BaYO2 (R-3m) by ML-GGA-PBEsol -> resistivity at 300 K 23 μΩ cm